Estimated by a model fitted to DFT

Calculations on fcc Rh (110) on top of cubic CoSi2 (110) with ML-estimated r2SCAN+rVV10 yield a work of separation of 4.83 J m-2.